| Formula | Symmetry | Functional | Static permittivity |
|---|---|---|---|
| K2AlP2S7 | C2/m, no. 12 | ML-r2SCAN and r2SCAN+rVV10 | 7.2 |
| CsHfReN4 | Pna21, no. 33 | ML-r²SCAN | 10.6 |
| SrInNbO5 | C2/c | ML-r²SCAN | 36.5 |
| BaCaGe | P4/nmm, no. 129 | ML-r²SCAN | 31.9 |
| Mg5Ta4O15 | P1, no. 1 | ML-r2SCANh | 24.2 |
| RbGdTe2O8 | C2/c, no. 15 | ML-r2SCAN and HSE06 | 10.8 |
| BaMgC2O6 | R3 | ML-r²SCAN | 9.0 |
| Sr3Ta2O8 | P3121 | ML-r²SCAN | 11.2 |
| YSbSe3 | Cmc21, no. 36 | ML-r2SCANh | 22.3 |
| Tm4P2Os2Se5S3 | Pmc21 | ML-r²SCAN | 21.2 |
| Mg3Te2S | Immm | ML-r²SCAN | 22.0 |
| double perovskite Ca2AlNbO6 | - | ML-r2SCANh | 23.5 |
| Ca2In3Ga3As3P3O26 | P-4m2 | ML-r2SCAN+U and HSE06 | 11.7 |
| AcSnRuO6 | P-31c, no. 163 | ML-r2SCANh | 17.1 |
| HoGaAg2Se4 | C2/m, no. 12 | ML-r2SCAN and r2SCAN+rVV10 | 16.4 |
| Li2GeO3 | Cmc21, no. 36 | ML-r²SCAN | 6.39 |